| crystal | symmetry | case | functional | WF [eV] |
|---|---|---|---|---|
| (101) Y$_3$Cu$_6$Ga$_5$ surface | Immm | - | ML-r2SCAN meta-GGA | 3.89 |
| (001) FeIrAl$_2$ surface | I4/mmm | - | ML-r2SCAN meta-GGA | 4.05 |
| Ba2Mg5In5 | Pmmm | (001) surface | ML-r2SCAN meta-GGA | 3.01 |
| (321) Y$_5$Cu$_3$ surface | I4/mcm | - | ML-r2SCAN meta-GGA | 3.15 |